Surrogate-model predictions

monoclinic HfO2, Ta occupying one Hf site and substitutional Fe on the Hf site side by side
functional: estimated HSE06
defect-pair binding energy for Fe_Hf(0) + Ta_Hf(+1) → Fe_Hf–Ta_Hf(+1): 0.08 eV